Machine-learning estimates, not calculations

Q: What does surrogate r2SCAN+rVV10 give for C2/m Al2O3(100) on C2/c CaGa4O7(100)?
A: The interfacial work of separation is 1.6 J/m2.

Task: estimate the surrogate r2SCAN+rVV10 result for the Cd(0001)/NbAs(001) interface.
Answer: interfacial work of separation 2.58 J/m2

Task: estimate the surrogate r2SCAN+rVV10 result for the hexagonal NbN(10-10)/Al5C3N(0001) interface (remark: this method failed a lab check: work of separation).
Answer: interfacial work of separation 1.31 J/m2

Task: estimate the surrogate r2SCAN+rVV10 result for the Au(111)/RhF3(0001) interface (remark: this method failed a lab check: work of separation).
Answer: interfacial work of separation 1.32 J/m2

Q: What does surrogate r2SCAN+rVV10 give for the LiGa(100)/K3Bi(0001) interface (remark: this method failed a lab check: work of separation)?
A: The interfacial work of separation is 0.63 J/m2.

Task: estimate the surrogate r2SCAN+rVV10 result for the CaO2H2(0001)/SrF2(111) interface.
Answer: interfacial work of separation 0.39 J/m2

Task: estimate the surrogate r2SCAN+rVV10 result for Im-3m Fe(110) on Fm-3m SnTe(111) (remark: this method failed a lab check: work of separation).
Answer: interfacial work of separation 1.98 J/m2

Task: estimate the surrogate r2SCAN+rVV10 result for the WO3(001)/Cs2PtCl6(100) interface.
Answer: interfacial work of separation 0.16 J/m2

Q: What does surrogate r2SCAN+rVV10 give for P2/c GdTaO4(11-1) on Immm Sr2PdO3(101)?
A: The interfacial work of separation is 0.86 J/m2.

Task: estimate the surrogate r2SCAN+rVV10 result for Fddd TiSi2(111) on P4/nmm NdSF(001) (remark: this method failed a lab check: work of separation).
Answer: interfacial work of separation 0.71 J/m2

Task: estimate the surrogate r2SCAN+rVV10 result for Pm-3m Ti3AlN(111) on I4/mmm Pa(110).
Answer: interfacial work of separation 3.77 J/m2

Task: estimate the surrogate r2SCAN+rVV10 result for the Rb2Se3(010)/cubic ZnS(110) interface.
Answer: interfacial work of separation 0.29 J/m2